Approximate values: calculated results with some random noise added.

Based on approximate HSE06 hybrid DFT, the binding energy (positive if they attract) (P_Ge(+1) + v_Si(0) → P_Ge–v_Si(+1)) for P_Ge–V_Si in zinc-blende Si₀.₅Ge₀.₅ (an ordered alloy) is estimated at about 0.97 eV.
Evaluating the binding energy (positive if they attract) (between neutral defects) for As_Si–Hᵢ in 4H-SiC (P6₃mc) with approximate HSE06 hybrid DFT gives 3.3 eV.
In this work, the binding energy (positive if they attract) (between neutral defects) for B_Si–B_Si in quartz (SiO₂) (P3₂21) (remark: the host may rearrange around B_Si–B_Si(0)) at the approximate HSE06 hybrid DFT level is about 1.74 eV.
Property: binding energy (positive if they attract) (Ti_Si(0) + v_Si(0) → Ti_Si–v_Si(0)); system: Ti on Si's site next to a vacancy of Si in 4H-SiC (P63mc) (remark: Ti_Si–v_Si(0) can rearrange into a lower defect; Ti_Si–v_Si can rearrange into a lower defect; v_Si can rearrange into a lower defect); approximate r2SCAN meta-GGA value: about 0.15 eV.
As for Mo_W–P_Se in 2H-WSe₂, the binding energy (positive if they attract) (between neutral defects) with approximate HSE06 hybrid DFT comes out at -0.24 eV.
As for WSSe on PbI2, the electron barrier from the lower sheet into the upper with approximate r2SCAN+rVV10 with HSE06 band edges comes out at about 1.18 eV.
We consider Fddd RuAl2(111) on P-62m CaP(10-10), for which the approximate r2SCAN+rVV10 with HSE06 band edges conduction offset (film less substrate) is 1.0 eV.
